Machine-learning estimates, not calculations

When TmAu(111) (Pm-3m) on a MgBr2(0001) (P-3m1) substrate is calculated with ML-predicted r²SCAN+rVV10 (remark: this method failed a lab check: work of separation), the ideal work of separation (W_sep) is 0.6 J m-2.

When P-6m2 MoP(0001) on P-31c Ti3O(0001) is calculated with ML-predicted r²SCAN+rVV10, the ideal work of separation (W_sep) is 5.3 J m-2.

We ran ML-predicted r²SCAN+rVV10 on Ti3AlC(111) (Pm-3m) on a NiTiO3(0001) (R-3) substrate (remark: this method failed a lab check: work of separation) and found that its ideal work of separation (W_sep) is 3 J m-2.

We ran ML-predicted r²SCAN+rVV10 on the HfC(001)/CuAu(101) interface (remark: this method has passed no lab check, and failed one on pairs that react) and found that its separation work is 2.1 J m-2.